# Surrogate-model predictions for known or invented materials (not simulated directly)

PrRbSb2 (P4/nmm), (001) surface by ML-r²SCAN -> vacuum work function 1.5 eV
orthorhombic Ba12InSi5 (Immm, No. 71), (114) slab by ML-r²SCAN -> vacuum work function 2.3 eV
Sc5Se5S3 (P21), (100) surface by ML-r2SCAN+rVV10 -> vacuum work function 5.8 eV
cubic Sr3AlO (Pm-3m, No. 221), (110) slab by ML-r2SCAN+rVV10 -> vacuum work function 2.4 eV